Surrogate-model predictions for real and hypothetical materials.

Calculations on the (100) surface of VFe3Ga2 (space group Cmmm) with ML-RPBE yield an energy of oxygen adsorption with the revised Perdew–Burke–Ernzerhof (RPBE) functional of -1.2 eV.

With ML-r²SCAN+rVV10, we obtain for the (114) surface of CaGePbSnTe4 (space group Pmmm, #47) a surface energy per unit area of 0.4 J/m^2.

With ML-r²SCAN+rVV10, we obtain for amorphous La76Zr24 oxide (remark: a learned potential made the glass) a mass density of 6.1 g/cm³.

With ML-r²SCAN+rVV10 with HSE06 band edges, we obtain for hexagonal BN(0001) on a TlI(010) substrate a valence band offset ΔEv (positive if lower in TlI) of -1.6 eV.

Calculations on antisite Al on the Te sublattice (Al_Te) in AgAlTe2 (space group I-42d, #122) with ML-DD-RSH-CAM (remark: further charges may be stable) yield an E(1+/0) - E_VBM of 0.8 eV.

With ML-r²SCAN+rVV10, we obtain for KErS2(10-11)/ZrC(100) (remark: this method failed a lab check) a work of separation W_sep of 0.5 J/m^2.

Calculations on B on Se's site in Zn4Se3S (space group P-43m) with ML-r²SCAN with HSE06 band edges (remark: further charges may be stable) yield an E(0/1-) - E_VBM of 0.6 eV.

With ML-r²SCAN with HSE06 band edges, we obtain for antisite Te on the Cd sublattice (Te_Cd) in CdMg3Te4 (space group P-43m, #215) (in the growth that favours it most) (remark: further charges may be stable) an energy of defect formation with the Fermi level at the gap centre of 1.7 eV.

With ML-r2SCAN meta-GGA, we obtain for the (10-11) surface of Al9La2Mn3Sr4 (space group P-3m1, #164) a surface energy per unit area of 0.9 J/m^2.

With ML-HSE06 hybrid DFT, we obtain for IrO6SrTe (space group P312, #149) a clamped-ion dielectric permittivity ε(∞) of 4.0.

Calculations on La6Fe2Sn14Ir9Pt3 (space group P-4m2) with ML-r2SCAN meta-GGA yield a ħω_p of 2.4 eV.

Calculations on Er2MoO14S2Te2 (space group P-1, #2) with ML-r²SCAN+U yield a hole mass of 8 mₑ.